| Crystal | Space group | System | Functional | Remark | Result |
|---|---|---|---|---|---|
| YPtSb | F-43m | C on Sb's site, in the growth that favours it most | ML-r2SCAN with HSE06 band edges | further charges may be stable | formation energy with Fermi level in mid gap 4.50 eV |
| KNb3O8 | Cmcm, orthorhombic | point defect Cl_O | ML-HSE06 | further charges may be stable | transition level above valence band (+1/0) 3.67 eV |
| Ca4PtCu3 | Pmm2, orthorhombic | (001) surface plane | ML-r²SCAN | - | surface energy 0.52 J/m² |
| Fe9Hf7 | Cmmm, orthorhombic | (130) surface plane | ML-r²SCAN | - | surface energy 2.30 J/m² |
| amorphous Si19.3Al13Y4.8O58.6N4.4 | - | - | an ML model of a learned potential | - | density 2.89 g/cm³ |
| TiAl(101) on LiYF4(101) (scheelite structure) | - | - | ML-r2SCAN+rVV10 | this method failed a lab check | work of separation 0.66 J/m² |
| ZnS0.1875Se0.8125/AlAs on GaAs(110) | - | - | ML-HSE06 + spin-orbit coupling | this method failed a lab check | hole barrier from the first layer into the second -0.60 eV |
| Y4Si3S12 | P21/c | S on Y's site, in the growth that favours it most | ML-r2SCAN+rVV10 with HSE06 band edges | further charges may be stable | formation energy with Fermi level in mid gap 1.25 eV |